| Compound | Symmetry | Case | Theory | Remark | Result |
|---|---|---|---|---|---|
| Mg6TeS5 | C2/m | - | ML-DFT (r2SCAN) | - | bulk modulus K 73 GPa |
| hexagonal Sc5Ir4Rh | P63/mmc, No. 194 | - | ML-DFT (r2SCAN) | - | bulk modulus K 173 GPa |
| Ag3IrCl8 | C222 | - | ML-r²SCAN+rVV10 | - | predicted bandgap energy 0.00 eV |
| VH2 on GaN(0001) | - | - | ML-r²SCAN with HSE06 band edges | this method failed a lab check | φBn 0.75 eV |
| TcSi/a-Al2O3 interface, with 7 interfacial O atoms per nm² | - | - | ML-DFT (r2SCAN) | a learned potential made the glass | work of separation with slabs frozen at the interface geometry 2.21 J m-2 |
| amorphous Sn44Sb9Ge14Te33 | - | - | ML-r²SCAN with HSE06's shift | a learned potential made the glass; this method failed a lab check | predicted optical gap E_opt from Tauc extrapolation 0.27 eV |
| rhombohedral CoRhSi4 | R-3m, No. 166 | - | ML-DFT (r2SCAN) | - | shear modulus 45.6 GPa |
| hexagonal MgFeOS | P63mc, No. 186 | - | ML-DFT (r2SCAN) | - | electron effective mass m* 4.0 m_e |
| orthorhombic Sr11P10 | Immm, No. 71 | - | ML-hybrid DFT (HSE06) | - | predicted bandgap energy 1.11 eV |
| Pm-3m TiRu(100) on Fm-3m Rb2S(111) | - | - | ML-r²SCAN+rVV10 with HSE06 band edges | this method failed a lab check | φBn 0.00 eV |
| monoclinic CsK3Bi2O5 | Cm, No. 8 | - | ML-DFT (r2SCAN) | - | average lattice thermal conductivity κL at 300 K without isotope scattering (Boltzmann transport equation, r2SCAN) 0.88 W/(m K) |
| Fm-3m ThSe(100) on P-31m CdAs2O6(10-12) | - | - | ML-r²SCAN+rVV10 with HSE06 band edges | this method failed a lab check | φBn -0.04 eV |
| Sr4Cd2As2Te3 | P63/mmc | (10-18) surface | ML-r²SCAN+rVV10 | - | surface energy 0.72 J m-2 |
| K0.5Na0.5Ta0.25Nb0.75O3/Sr0.5Pb0.5TiO3 heterostructure on a (001) Sr0.5Pb0.5TiO3 substrate | - | - | an ML model of a dielectric-dependent hybrid + SOC | this method failed a lab check | valence-band edge of the first layer above that of the second layer -1.12 eV |
| Au(111) [Fm-3m] contact on BaSe(100) [Fm-3m] | - | - | ML-r²SCAN+rVV10 with HSE06 band edges | this method failed a lab check | φBn 1.13 eV |
| Os(0001) on YSi(111) (CrB structure) | - | - | ML-r²SCAN+rVV10 | this method failed a lab check | W_sep 3.55 J m-2 |